Approximate values from a learned model for possibly hypothetical materials

| Compound | Space group | Theory | Remark | Result |
|---|---|---|---|---|
| AlAs0.625Sb0.375/ZnSe0.625Te0.375 interface on a (001) In0.75Al0.25As substrate | - | ML-HSE06 + SOC | this method failed a lab check | valence band offset (AlAs0.625Sb0.375 relative to ZnSe0.625Te0.375) 0.40 eV |
| CsBiS4C4N4 | P2_12_12, no. 18 | ML-r2SCAN meta-GGA | without LO-TO splitting | top zone-centre optical mode 2142 cm-1 |